Crystal & Space group & Method & Remark & Highest-frequency Γ mode without LO–TO splitting [cm^-1] \\
\hline
Br19 I5 Nb1 Rb2 Sr9 & Pm & ML-r2SCAN+rVV10 & without LO-TO splitting & 210 \\
Ba1 Ce1 Ge1 Mn2 Si3 & P6̄m2 & ML-DFT-r2SCAN & without LO-TO splitting & 358 \\
Cu2 Ni3 O22 Pt3 Sc6 Zn3 & P1̄ & ML-r2SCAN+U+rVV10 & without LO-TO splitting & 684 \\
Ag2 Ba1 S3 Sn1 Te1 & P1 & ML-r2SCAN+rVV10 & without LO-TO splitting & 343 \\
Ca4AsNSe & Cmcm & ML-r2SCAN+rVV10 & without LO-TO splitting & 508 \\
dimagnesium titanate & Fddd & ML-DFT-r2SCAN & without LO-TO splitting & 834 \\
PbSnGe2Te4 & R3m & ML-DFT-r2SCAN & without LO-TO splitting & 152 \\
Ba2 Se1 Sr4 Te5 & P3̄ & ML-r2SCAN+rVV10 & without LO-TO splitting & 156 \\
Cu2 F2 S2 Sn1 Sr1 & P1̄ & ML-DFT-r2SCAN & without LO-TO splitting & 350 \\
Cr1 O6 Sc2 V1 & R3 & ML-PBEsol+U & without LO-TO splitting & 655 \\
Co1 Cu1 Ge1 Se4 & Imma & ML-DFT-r2SCAN & without LO-TO splitting & 295 \\
Lu2 O5 Ti1 & Pnma & ML-DFT-r2SCAN & without LO-TO splitting & 847 \\